HfNb₂SiO₉ [I4/mmm, no. 139] by ML-DFT-r2SCAN -> bulk modulus K 233 GPa
LaO₀.₉₁₃N₀.₃₉₁ glass by ML-r²SCAN+rVV10 (remark: a learned potential made the glass) -> density ρ 6.1 g/cm3
RbDyCdS3 [Cmcm], (131) surface by ML-r²SCAN+rVV10 -> surface energy 0.6 J m-2
FrNiVF₆ [Imma, no. 74] by ML-r²SCAN+U -> bulk modulus K 60 GPa